Estimated by a model fitted to DFT

Compound & Method & Remark & Ideal work of separation (W$_{sep}$) [J m⁻²] \\
\hline
PdF$_4$(010) [Fdd2] on a BaGeO$_3$(001) [P2$_1$2$_1$2$_1$] substrate & estimated r²SCAN+rVV10 & - & 1.4 \\
Co(100) [Fm$\bar{3}$m] on a CuAl$_2$(101) [I4/mcm] substrate & estimated r²SCAN+rVV10 & - & 3.7 \\
Ta$_2$AlC(0001) [P6$_3$/mmc] on a Ti$_3$Al(10$\bar{1}$0) [P6$_3$/mmc] substrate & estimated r²SCAN+rVV10 & - & 4.7 \\
KLaTe$_2$(0001) [R$\bar{3}$m] on a Mg$_2$Sn(111) [Fm$\bar{3}$m] substrate & estimated r²SCAN+rVV10 & - & 0.5 \\
Te(10$\bar{1}$0) [P3$_1$21] on an InS(010) [Pnnm] substrate & estimated r²SCAN+rVV10 & - & 0.2 \\
NbRh$_3$(100) [Pm$\bar{3}$m] on a ScNbO$_4$(110) [P2/c] substrate & estimated r²SCAN+rVV10 & this method failed a lab check: work of separation & 1.9 \\
P-3m1 PdTe2(0001) on Fm-3m Na2O(111) & estimated r²SCAN+rVV10 & this method failed a lab check: work of separation & 0.5 \\
NaBr(100) [Fm$\bar{3}$m] on a ZrO$_2$(001) [P4$_2$/nmc] substrate & estimated r²SCAN+rVV10 & - & 0.3 \\
Ir(100) [Fm$\bar{3}$m] on a ThTe(111) [Pm$\bar{3}$m] substrate & estimated r²SCAN+rVV10 & - & 4.2 \\
Cs(110) [Im$\bar{3}$m] on a SnSe(010) [Cmcm] substrate & estimated r²SCAN+rVV10 & this method failed a lab check: work of separation & 0.6 \\
LaRh$_2$(111) [Fd$\bar{3}$m] on a MoO$_2$(10$\bar{1}$) [P2$_1$/c] substrate & estimated r²SCAN+rVV10 & - & 2.4 \\
TiGa$_3$(001) [I4/mmm] on a Pd$_7$Se$_4$(100) [P2$_1$2$_1$2] substrate & estimated r²SCAN+rVV10 & - & 2.7 \\